formula  symmetry  functional  ΔH_f [eV per atom]
YPd2As2  I4/mmm  ML-r2SCAN meta-GGA  -0.87
Ca2Rh2Zn15  R-3m  ML-r2SCAN meta-GGA  -0.29